Estimated by a model fitted to DFT

With ML-estimated HSE06, we obtain for C at a site normally held by Hf as a nearest neighbour of the Lu_Hf substitutional defect in monoclinic HfO2 (P21/c) a binding energy of the pair in charge state +2 of 1.12 eV.
Calculations on Ga on O's site next to Ta on Zr's site in monoclinic ZrO2 (P21/c) with ML-HSE06 yield a complex binding energy for total charge +1 of 0.58 eV.